Estimated by a model fitted to DFT

With ML-estimated HSE06, we obtain for the Hf_Zr substitutional defect as a nearest neighbour of Li at a site normally held by Zr in monoclinic ZrO2 in P21/c a binding energy (positive if they attract) (Hf_Zr(0) + Li_Zr(0) → Hf_Zr–Li_Zr(0)) of 0.03 eV. With ML-predicted HSE06, we obtain for the nearest-neighbour pair of one Zr atom in place of a host Al atom and an interstitial K atom in α-Al2O3 (remark: shallow levels aren't counted) a thermodynamic 0/-1 level above the valence band of 7.58 eV. With ML-predicted HSE06, we obtain for a nearest-neighbor pair of an extra, interstitial O atom and a Li interstitial in monoclinic HfO2 (remark: shallow levels aren't counted) a location of ε(+2/+1) above the valence band edge of 0.6 eV. With ML-estimated r2SCAN, we obtain for Br atom at an interstitial site in charge state +1 in GeO2 in P42/mnm (rutile) a migration energy of 0.58 eV. Calculations on a complex of Ca replacing a Ga atom and an As vacancy in zinc-blende GaAs with surrogate HSE06 (remark: shallow levels aren't counted) yield a ε(+2/0) − E_V of 0.23 eV. With ML-HSE06, we obtain for the Na_Ca-Cl_i pair in CaF2 in Fm-3m (remark: shallow levels aren't counted) a (0/-1) level measured from the valence band maximum of 3.04 eV. Calculations on migration of the vanadium interstitial in SiGe in F$\bar{4}$3m (ordered zinc-blende, charge state -1) with ML-estimated HSE yield a migration barrier of 1.25 eV. With ML-HSE06, we obtain for a complex of an extra, interstitial N atom and an extra, interstitial N atom in β-Ga2O3 (remark: shallow levels aren't counted) a ε(+1/0) referenced to the valence band edge of 2.02 eV. With ML-HSE06, we obtain for the As_Si-Mn_i complex in diamond cubic Si in Fd-3m (remark: shallow levels aren't counted) a ε(+2/+1) above the valence band maximum of 0.58 eV. With estimated HSE06, we obtain for the As_Hf-V_O complex in HfSiO4 in I41/amd (remark: shallow levels aren't counted) a E(+1/-1) − E_VBM of 4 eV. Calculations on the first-neighbour pair formed by Se substituting for C and a vacancy on the C sublattice in 3C-SiC with surrogate HSE06 (remark: shallow levels aren't counted) yield a location of ε(+1/0) above the valence band edge of 2.21 eV. With ML-r2SCAN, we obtain for As migration by the vacancy mechanism in SiO2 in P3221 (α-quartz, on O's site, paired with a vacancy of O, charge +1) an activation energy for migration of 4.05 eV. With estimated HSE06, we obtain for Sr on Zn's site next to a vacancy of O in wurtzite ZnO a binding energy for all-neutral constituents of 0.25 eV. With ML-predicted r2SCAN, we obtain for Se_int^-2 in AlN (wurtzite) an energy barrier for diffusion (excluding formation) of 1.41 eV. Calculations on the Si_W-Zr_W pair in bulk 2H-WSe2 with ML-predicted HSE06 (remark: shallow levels aren't counted) yield a ε(-1/-2) referenced to the valence band edge of 0.61 eV. Calculations on one Cd atom in place of a host Ga atom and the Na_i defect side by side in wurtzite GaN in P63mc with ML-estimated HSE06 yield an energy released by the reaction Cd_Ga(-1) + Na_i(+1) → Cd_Ga–Na_i(0) of 0.63 eV. Calculations on a single Sn atom replacing Ce with one Fe atom in an interstitial position as its nearest neighbour in ceria (CeO2) in Fm-3m with ML-estimated HSE06 yield a binding energy for Sn_Ce(0) + Fe_i(+4) → Sn_Ce–Fe_i(+4) of 0.7 eV. Calculations on the Ti_Hf-Zn_Hf pair in HfZrO4 in Pc (an ordered alloy) with ML-HSE06 yield an energy released by the reaction Ti_Hf(0) + Zn_Hf(-2) → Ti_Hf–Zn_Hf(-2) of 0.28 eV. Calculations on P on the O sublattice with the Fe_i defect as its nearest neighbour in B1 MgO with ML-predicted HSE06 yield a binding energy (positive if they attract) (P_O(0) + Fe_i(+2) → P_O–Fe_i(+2)) of 1.61 eV.